Learned estimates of DFT results for materials that may not exist (not first-principles results).

Compound	Space group	Functional	Static dielectric constant κ
Mg2S3TeZn2	#5	ML-HSEsol	7.6
BaCa3S4	#194	ML-r2SCAN and r2SCAN+rVV10	11.4
AuBiO2	#12	ML-r²SCAN	21.1
NdRbS2	#44	ML-r2SCAN and r2SCAN+rVV10	11.6
Cr5O12	#60	ML-r2SCAN+U, with HSE06's ε∞	8.6
O3Te	#14	ML-r2SCANh	10.2
B2Ge6S12Si	#2	ML-r2SCAN and r2SCAN+rVV10	10.5
NpRh2S6Tl2	#12	ML-r²SCAN	20.5
Ga3P3Se3Tl2	#11	ML-r²SCAN	20.0
S3SiZn2	#1	ML-r²SCAN	9.4
Cs6K2Mn3NaO12	#4	ML-r2SCAN+U and HSE06	8.9
CsGdLuO4Rb	#51	ML-r²SCAN	17.1